Estimates, from a fitted model

# ML-estimated optical refractive index; ML-estimated electronic dielectric constant
Sc0.4Al1.6O3: 1.81, 3.24
La3VTeO6Se3: 2.49, 5.7
RbYZrTl2S5: 2.59, 6.3
Ti12Ce2Ba9O36 (space group R-3c): 2.34, 5.3
Mo4Er2O15: 1.93, 3.76
Ho2SiO3.09F2.91H0.09: 1.71, 2.93
Sn2Mg4Al3Nb3O20: 1.94, 3.60
Ge2LiO6Sc (space group C2/c): 1.79, 3.23
Sr0.94Mn0.162Ca0.648Ti1.17O6: 2.06, 4.25
TaBNi2O6 (space group Pnma): 2.09, 4.26
Sc2Be3Si6O18: 1.65, 2.67
Na2BLi4BrO4 (space group P4/nmm): 1.59, 2.46
MoCaS4: 2.66, 6.3
Cr0.84In1.16O3: 2.22, 4.70
Ca3Li8Si3P2O18: 1.63, 2.68
SeBe0.6Zn0.4: 2.43, 5.7
Sn5AgP3O15: 1.98, 3.82
PbBr: 2.65, 7.1
Sm3Ta0.38P0.62O7: 1.98, 3.81
GdSiF7: 1.38, 1.98
LiK3Se2O8: 1.54, 2.46
WCaN2: 3.49, 11.1
LiO4GeY: 1.79, 3.23
CuMgO2: 2.42, 5.7